Surrogate-model predictions

Formula; Theory; Remark; Interfacial work of separation [J/m2]
TiCoSb(110) with an Ag(100) overlayer; estimated r²SCAN+rVV10; this method failed a lab check: work of separation; 2.13
CaHCl(001) with a Fe3O4(100) overlayer; estimated r²SCAN+rVV10; this method failed a lab check: work of separation; 0.31
NaCl(100) with a NbIr(110) overlayer; estimated r²SCAN+rVV10; this method failed a lab check: work of separation; 0.99
PtTe(0001) with a LaGa2(10-11) overlayer; estimated r²SCAN+rVV10; -; 1.14
Ba5Nb4O15(0001) with a BiNbO4(010) overlayer; estimated r²SCAN+rVV10; -; 0.84
LaZn5(10-10) with a TiO(201) overlayer; estimated r²SCAN+rVV10; -; 2.18
Pnma IrSi(011) on Pnnm CrB4(100); estimated r²SCAN+rVV10; -; 4.45
Ba5Nb4O15(0001) with a TiAlN2(001) [rock salt (100)] overlayer; estimated r²SCAN+rVV10; this method failed a lab check: work of separation; 1.13